Estimates for ideal, clean interfaces

surrogate r2SCAN+rVV10 run on film of I41/amd Zr9S2(001) on P42/mcm AgTaF6(001) (remark: this method failed a lab check: work of separation) finished: work per unit area to separate the interface into two free surfaces = 1.9 J m⁻²
surrogate r2SCAN+rVV10 run on La(111) on ZrN(001) (rock salt structure) (remark: this method has passed no lab check, and failed one on pairs that react) finished: reversible work per unit area to separate the interface into two free surfaces = 2.12 J m⁻²
surrogate r2SCAN+rVV10 run on film of Fm-3m Rh2P(110) on P-4m2 AlGaAs2(112) [zincblende (110)] (remark: this method failed a lab check: work of separation) finished: work per unit area to separate the interface into two free surfaces = 2.16 J m⁻²
surrogate r2SCAN+rVV10 run on film of P6/mmm HfB2(0001) on Fm-3m NaF(100) (remark: this method failed a lab check: work of separation) finished: work per unit area to separate the interface into two free surfaces = 0.66 J m⁻²
surrogate r2SCAN+rVV10 run on C49-structured HfSi2(111) with a Sc(0001) overlayer (remark: this method has passed no lab check, and failed one on pairs that react) finished: reversible work per unit area to separate the interface into two free surfaces = 3.57 J m⁻²
surrogate r2SCAN+rVV10 run on Im-3m Na(110) on I41/amd YPO4(110) (remark: this method failed a lab check: work of separation) finished: work per unit area to separate the interface into two free surfaces = 0.57 J m⁻²
surrogate r2SCAN+rVV10 run on P-3m1 MgCl2(0001) on P-62m CaAgAs(10-10) finished: work per unit area to separate the interface into two free surfaces = 0.32 J m⁻²
surrogate r2SCAN+rVV10 run on film of Fm-3m Ag(111) on Fd-3m TiW(110) [bcc (110)] finished: work per unit area to separate the interface into two free surfaces = 2.92 J m⁻²
surrogate r2SCAN+rVV10 run on film of P4/nmm WO3(001) on P4/nmm Ba2OTe(001) finished: work per unit area to separate the interface into two free surfaces = 0.39 J m⁻²
surrogate r2SCAN+rVV10 run on film of Cmcm CaAg(010) on Fm-3m Ir(100) finished: work per unit area to separate the interface into two free surfaces = 3.2 J m⁻²
surrogate r2SCAN+rVV10 run on film of I4/m Ga2Te5(100) on F-43m ZnSe(111)B finished: work per unit area to separate the interface into two free surfaces = 0.53 J m⁻²
surrogate r2SCAN+rVV10 run on F-43m ScPtSb(100) on P63/mmc MoS2(0001) finished: work per unit area to separate the interface into two free surfaces = 0.58 J m⁻²